Estimated by a model fitted to DFT

According to estimated HSE06, the Mg–vacancy pair moving on the C sublattice in 4H-silicon carbide in P63mc (-4 charge state) has a migration barrier of 4.24 eV.
At the estimated HSE06 level, the (Co_i–Li_Ga) defect complex in β-gallium(III) oxide in C2/m (remark: shallow levels aren't counted) shows a (−/0) CTL above the VBM of 3.54 eV.
According to estimated HSE06, the (Cu_i–Al_C) defect complex in diamond (carbon) (remark: shallow levels aren't counted) has a (−/0) CTL above the VBM of 4.77 eV.
According to surrogate HSE06, the (Si_i–Pd_Si) defect complex in diamond cubic silicon in Fd-3m (remark: shallow levels aren't counted) has a (+/2+) CTL above the VBM of 0.15 eV.
According to ML-estimated HSE06, the (Fe_i–Hf_O) defect complex in hafnon (hafnium orthosilicate) (remark: shallow levels aren't counted) has a (4−/2−) CTL below the CBM of 0.13 eV.
According to ML-estimated HSE06, interstitial lithium complexed with bromine replacing arsenic in gallium arsenide (GaAs) has a binding energy for Br_As[2+] + Li_i[+] -> (Br_As–Li_i)[3+] (positive = bound) of -0.63 eV.
According to surrogate HSE06, the (Mn_Al–B_Al) defect complex in wurtzite aluminum nitride in P63mc (remark: shallow levels aren't counted) has a (−/0) CTL above the VBM of 2.35 eV.
According to surrogate HSE06, the (N_O–Ag_Si) defect complex in quartz (silicon dioxide) in P3221 has a binding energy for Ag_Si[2−] + N_O[−] -> (Ag_Si–N_O)[3−] (positive = bound) of -0.41 eV.
According to ML-HSE06, the (Ga_i–K_Ga) defect complex in wurtzite gallium(III) nitride (remark: shallow levels aren't counted) has a (+/2+) CTL above the VBM of 0.38 eV.
At the surrogate HSE06 level, the (Na_Be–Hf_Be) defect complex in wurtzite beryllia (remark: shallow levels aren't counted) shows a (0/+) CTL above the VBM of 7.1 eV.
According to ML-r2SCAN, As migration by the interstitial mechanism in TiO2 in I41/amd (anatase, charge +1) has a migration barrier of 1.18 eV.
According to ML-predicted HSE06, the (O_Ge–C_Si) defect complex in zinc-blende Si0.5Ge0.5 in F-43m (chemically ordered alloy) has a binding energy for E_F at the VBM (positive = bound) of 0.58 eV.
According to ML-estimated HSE06, the (O_i–Li_Hf) defect complex in monoclinic hafnia in P21/c (remark: shallow levels aren't counted) has a (5−/3−) CTL above the VBM of 3.23 eV.
At the surrogate r2SCAN level, As migration by the vacancy mechanism in LiTaO3 in R3c (rhombohedral, on O's site, paired with a vacancy of O, charge -1) shows a migration barrier of 3.51 eV.
According to ML-predicted HSE06, the (Ti_Hf–Lu_Hf) defect complex in ordered Hf0.5Zr0.5O2 in Pc (chemically ordered alloy) has a binding energy for Lu_Hf[−] + Ti_Hf[2−] -> (Lu_Hf–Ti_Hf)[3−] (positive = bound) of -0.28 eV.
According to estimated r2SCAN, La diffusing interstitially in fluorite-type calcium fluoride in Fm-3m (+3 charge state) has a migration barrier of 2.86 eV.
At the ML-predicted HSE06 level, Ge on La's site next to interstitial Cr in hexagonal La2O3 in P-3m1 shows a binding energy for neutral pair from neutral constituents (positive = bound) of 2.2 eV.
According to ML-predicted HSE06, the (Li_Al–La_Al) defect complex in α-aluminum oxide in R-3c has a binding energy for La_Al[+] + Li_Al[+] -> (La_Al–Li_Al)[2+] (positive = bound) of 1.13 eV.
According to estimated HSE06, Mo diffusing interstitially in tetragonal STO in I4/mcm (+4 charge state) has a migration barrier of 2.33 eV.
At the surrogate HSE06 level, the (Sn_Mg–Ga_Mg) defect complex in rock-salt magnesia shows a binding energy for E_F at midgap (positive = bound) of -0.73 eV.
At the surrogate HSE06 level, zinc substituting for tin complexed with rhenium substituting for tin in rutile SnO2 shows a binding energy for Re_Sn[3+] + Zn_Sn[−] -> (Re_Sn–Zn_Sn)[2+] (positive = bound) of 1.9 eV.
According to ML-HSE06, Be on Ga's site next to La on Ga's site in InGaZnO4 in P2/m (an ordered alloy) (remark: shallow levels aren't counted) has a (+/2+) CTL above the VBM of 0.03 eV.
According to ML-HSE06, the (Co_i–Zn_In) defect complex in bixbyite indium(III) oxide in Ia-3 has a binding energy for E_F at midgap (positive = bound) of 1.39 eV.
At the surrogate HSE06 level, Al on W's site next to interstitial vanadium (V, which isn't a vacancy) in 2H-WS2 in P63/mmc (remark: shallow levels aren't counted) shows a (−/0) CTL above the VBM of 0.53 eV.
At the ML-predicted HSE06 level, the (S_N–As_B) defect complex in zinc-blende boron nitride shows a binding energy for As_B[2+] + S_N[+] -> (As_B–S_N)[3+] (positive = bound) of -2.13 eV.
According to surrogate r2SCAN, He diffusing interstitially in zinc-blende cadmium telluride in F-43m (neutral) has a migration barrier of 0.56 eV.